ML-r²SCAN predicts that AgSr5 (space group P4/mmm) has a bulk modulus of 14.7 GPa.
ML-r2SCAN+rVV10 gives BeZn3Hg4Se8 (space group P2221) a bulk modulus of 61 GPa.
ML-r2SCAN+rVV10 predicts that hexagonal Nb4AlC3(0001) on top of cubic GaAs(100) (remark: this method failed a lab check) has an ideal work of separation of 3.16 J/m2.
ML-HSE06 predicts that a (10-1)-oriented surface of YLaK2S4 (space group P2/m) (from the bulk band edges) has a VBM depth below vacuum of 5.41 eV.
ML-HSE06 gives PdY6Se5 (space group C2/m) a heat of formation of -1.85 eV/atom.
ML-r2SCAN+rVV10 predicts that amorphous Al0.42Pb0.34Hf0.24Ox (remark: a learned potential made the glass) has a ρ of 6.91 g/cm³.
an ML model of a learned potential predicts that amorphous Si-Mg-O-N (cation ratio Si:Mg = 93:7, N/(N+O) = 0.12) has a ρ of 2.36 g/cm³.
an ML model of a dielectric-dependent hybrid+SOC predicts that β-Al0.75In0.5Ga0.75O3/β-Al0.5Ga1.5O3 on β-Al1.5In0.25Ga0.25O3(001) (remark: this method failed a lab check) has a barrier height for holes going from the first layer to the second layer of 0.17 eV.
ML-r²SCAN predicts that ZnRh2Ni3 (space group P-1) has a heat of formation of -0.06 eV/atom.
ML-r2SCAN+rVV10 gives the (101) surface of LiNbO3·H2O (space group P21/m) an E_surf of 0.57 J/m2.
ML-HSE06 gives a ruthenium monovacancy (V_{Ru}) in RuSr2TlO6 (space group C2/m) (remark: further charges may be stable) a (+1/0) thermodynamic transition level above the valence band edge of 1.01 eV.
ML-r2SCAN+U gives a (110)-oriented surface of Pb10Cu10Tl2Nb13 (space group Pm-3) an E_surf of 1.21 J/m2.
ML-HSE06 gives amorphous As28Ta12Te45Se15 (remark: a learned potential made the glass) an estimated gap without tail states of 1.52 eV.
ML-r2SCAN on a learned potential's paths gives vacancy-mediated germanium self-diffusion in Ge4BC (space group P-4m2) (path: the easiest) a diffusion barrier of 0.87 eV.
ML-r2SCAN+rVV10 gives C10H22Cl4N2Pt (space group P21/c) a bulk modulus of 13.0 GPa.
ML-r2SCAN, quasi-harmonic to first order predicts that Si3NiGe (space group P-3m1) has a r2SCAN-calculated average linear thermal expansivity at room temperature of 6.9 ppm/K.